- C18H14ClP [P-1]: ML-r2SCAN+rVV10 estimated band gap 3.38 eV
- Al3Sc/a-HfO2: ML-DFT-r2SCAN (remark: a learned potential made the glass) unrelaxed work of separation 2.29 J/m²